Values estimated by a neural network for known or invented materials (not simulated directly).

[ML-r2SCAN+rVV10] Sn2TeSe (P21/m), (001) surface: ionization potential = 4.4 eV